# Estimates from a network trained on simulations for known or invented materials (not first-principles results)

- NbMg/HfO2: ML-r²SCAN (remark: a learned potential made the glass) unrelaxed work of separation 1.95 J/m²
- O in the Ru matrix (T = 450 K): ML-r²SCAN free energy of segregation to grain boundaries -1.49 eV
- Na7Sr8Mg9 (R-3m): ML-r2SCAN, quasi-harmonic to first order mean linear thermal expansion at 300 K by r2SCAN 27.2 10⁻⁶/K
- ScIn (110) surface (Pm-3m): ML-RPBE adsorption energy of OH by RPBE -1.79 eV
- Sb(0001)–BN(0001) (layered boron nitride type) interface: ML-r2SCAN+rVV10 (remark: this method failed a lab check) work of separation 0.27 J/m²
- Ag4In3Sn2 (C2/m), (11-2) surface: ML-RPBE adsorption energy of H by RPBE 0.44 eV
- amorphous Si81Sr15Al4 oxynitride with 31% N: ML-r²SCAN (remark: a learned potential made the glass) estimated gap with tail states 3.51 eV
- ZnP6ON10 (C2/m), V(P), under the most favorable growth conditions for the defect: ML-r2SCAN with HSE06 band edges (remark: further charges may be stable) formation energy with Fermi level in mid gap 6.48 eV